Estimates for ideal, clean interfaces

Fm-3m Rb2Se(110) covered by Ia-3 La2O3(110) was studied in ML-predicted r2SCAN+rVV10, where its work of separation per unit area equals 0.76 J m-2.

F-43m InSb(100) covered by Fm-3m TbAs(100) was studied in ML-predicted r2SCAN+rVV10 (remark: this method failed a lab check: work of separation), where its work of separation per unit area equals 0.7 J m-2.

I4/mmm SrGa4(112) covered by Im-3m W(100) was studied in ML-predicted r2SCAN+rVV10, where its work of separation per unit area equals 3.66 J m-2.

Within ML-predicted r2SCAN+rVV10, Fm-3m ScB12(100) covered by Fd-3m HfMo2(100) is found to have a work of separation per unit area of 6.29 J m-2.

P63/mcm Ti5Si3(0001) on P63/mmc Zr(10-11) was studied in ML-predicted r2SCAN+rVV10, where its work of separation per unit area equals 3.55 J m-2.

P4/nmm TaMoN(001) covered by Pm-3m FeRh(100) was studied in ML-predicted r2SCAN+rVV10, where its work of separation per unit area equals 3.32 J m-2.

Fm-3m LaMg3(100) covered by Pm-3m Ba3SnO(110) was studied in ML-predicted r2SCAN+rVV10, where its work of separation per unit area equals 0.93 J m-2.

Within ML-predicted r2SCAN+rVV10, P6/mmm NbAu2(10-10) covered by Pbcn FeAl3Si2(110) is found to have a work of separation per unit area of 4.2 J m-2.

Within ML-predicted r2SCAN+rVV10, I41md TaP(101) on F-43m ZnSe(110) (remark: this method failed a lab check: work of separation) is found to have a work of separation per unit area of 1.08 J m-2.

R-3m Ti5Al2C3(0001) covered by Fm-3m ThN(100) was studied in ML-predicted r2SCAN+rVV10, where its work of separation per unit area equals 2.34 J m-2.

Fd-3m ZnGa2O4(100) covered by P-4m2 AlInP2(100) [zincblende (110)] was studied in ML-predicted r2SCAN+rVV10, where its work of separation per unit area equals 2.6 J m-2.

Within ML-predicted r2SCAN+rVV10, I-42d CuBS2(110) covered by P6_3/mmc Al5C3N(0001) is found to have a work of separation per unit area of 0.46 J m-2.

Within ML-predicted r2SCAN+rVV10, Cmcm ZrGe2(010) on F-43m ScNiSb(100) (remark: this method failed a lab check: work of separation) is found to have a work of separation per unit area of 2.61 J m-2.

I4/mcm W2B(211) covered by Imm2 Cu2SnTe3(010) was studied in ML-predicted r2SCAN+rVV10, where its work of separation per unit area equals 2.22 J m-2.

Within ML-predicted r2SCAN+rVV10, F-43m TiCoSb(110) covered by P6_3/mmc CaIn2P2(10-10) is found to have a work of separation per unit area of 1.44 J m-2.

Within ML-predicted r2SCAN+rVV10, P63/mmc NiSb(10-10) on Cmcm NiB(010) is found to have a work of separation per unit area of 1.44 J m-2.

Pm-3m CoAl(110) on Fm-3m Al(111) was studied in ML-predicted r2SCAN+rVV10, where its work of separation per unit area equals 3.12 J m-2.

Within ML-predicted r2SCAN+rVV10, Pnma GdGaO3(001) covered by Fm-3m ScSe(100) (remark: this method failed a lab check: work of separation) is found to have a work of separation per unit area of 1.63 J m-2.

P4_32_12 Y2Ge2O7(001) covered by P4/nmm BaHI(001) was studied in ML-predicted r2SCAN+rVV10, where its work of separation per unit area equals 0.58 J m-2.

P-3m1 MgBr2(0001) covered by Pnnm PtGe2(010) was studied in ML-predicted r2SCAN+rVV10 (remark: this method failed a lab check: work of separation), where its work of separation per unit area equals 0.22 J m-2.

P63/mmc Ti3AlC2(0001) on Fm-3m TiC(100) was studied in ML-predicted r2SCAN+rVV10, where its work of separation per unit area equals 4.03 J m-2.

Pd(001) on top of zinc blende-structured SiC(110) was studied in ML-predicted r2SCAN+rVV10 (remark: this method failed its lab check), where its interface separation energy equals 3.63 J m-2.

CuAu(101) on top of Y-terminated YB2(11−21) was studied in ML-predicted r2SCAN+rVV10 (remark: this method has passed no lab check, and failed one on pairs that react), where its interface separation energy equals 2.51 J m-2.

Within ML-predicted r2SCAN+rVV10, F-43m InAs(100) covered by P-62m TaN(11-20) (remark: this method failed a lab check: work of separation) is found to have a work of separation per unit area of 0.83 J m-2.